Crystal & Symmetry & Theory & Result \\
\hline
P63/mmc Ho(10-11) on P3221 CaIr2P2(10-10) & - & ML-r²SCAN+rVV10 & shortest distance across 2.62 Å \\
orthorhombic Au$_{3}$Ru$_{3}$Mn$_{2}$ & Pmmm, no. 47 & ML-r²SCAN & rms Fermi velocity 3.87 ×10⁵ m/s \\
cubic Co$_{4}$Sc$_{3}$TiGe$_{4}$ & P$\bar{4}$3m, no. 215 & ML-r²SCAN & largest atomic moment 0.73 μB \\
orthorhombic W$_{2}$Co & Cmcm, no. 63 & ML-r²SCAN & largest spin moment within a sphere 1.08 μB \\
Sr3IrOs3 & C2/m & ML-r²SCAN & resistivity times mean free path 26.3 ×10⁻¹⁶ Ω m² \\
monoclinic hafnium carbonate (Hf(CO$_{3}$)$_{2}$) & P2$_{1}$/c, no. 14 & ML-r²SCAN & density 4.30 g/cm³ \\
ScCo3Zn9 & C2/m & ML-r²SCAN & longitudinal sound speed 4.91 km/s \\
rhombohedral AuCuS$_{4}$ & R3, no. 146 & ML-r²SCAN & vibrational free energy (1000 K) -365 meV/atom \\